Approximate values from a learned model for materials that may not exist (not simulated directly).

Formula	Space group	Functional	Bulk modulus B [GPa]
Rb3TlV2O8	P-3m1, trigonal	ML-r2SCAN meta-GGA	45.8
TaCr2C	P4/nmm	ML-DFT (PBEsol)	284